These calculated values have been blurred a little, so none is exact

formula; space group; case; method; result
monoclinic HfO2; -; nearest-neighbour pair of the Lu_Hf substitutional defect and a single Ti atom replacing Hf; approximate HSE06; +2/+1 thermodynamic level (from VBM) 0.45 eV
wurtzite GaN; P63mc; N interstitial beside a Sc_Ga substitution; approximate HSE06; complex binding energy for total charge +1 0.02 eV